Neural-network predictions for known or invented materials (not first-principles results):

ML-r2SCAN run on AgAu6SiSr2 (R-3m, No. 166) finished: minimum unscreened plasma frequency = 3.6 eV
ML-r2SCAN run on AuCuMg3 (Pmmn, No. 59) finished: minimum unscreened plasma frequency = 6.3 eV
ML-r2SCAN run on BaRu8 (Fddd, No. 70) finished: minimum unscreened plasma frequency = 2.1 eV
ML-r2SCAN run on ErPtSi3 (I4mm, No. 107) finished: minimum unscreened plasma frequency = 3.3 eV